Estimated by a model fitted to DFT

Pm-3m PdCu3(100) on Pnma SrHfO3(010) / ML-estimated r²SCAN+rVV10 (remark: this method failed a lab check: work of separation) / work of separation: 1.46 J/m²